Estimates, from a fitted model

# ML-estimated volume per atom [Å³]; ML-estimated thermal conductivity [W m⁻¹ K⁻¹]; ML-estimated bulk modulus B [GPa]; ML-estimated θ_D [K]; ML-estimated formation enthalpy [eV per atom]
Ba0.71Mg0.29ZrO3: 13.7, 3.47, 150, 530, -3.63
BaFe2Te6O15: 15.6, 1.36, 45, 270, -1.45
Sr2Ca2Sb2O: 28, 1.29, 49, 270, -1.80
Ag2Ni0.98Zn0.02FeF7: 13.0, 1.26, 70, 280, -1.97
Gd2GeCo2O8: 11.5, 2.90, 170, 460, -2.51
Li2Ni3P3HO12: 10.0, 3.72, 90, 600, -2.15
C12H16Cl4N1.92Br0.08O6Pd (P-1): 11.4, 1.77, 12, 240, -0.35
KHS4C4F2: 17.1, 1.71, 11, 210, -0.47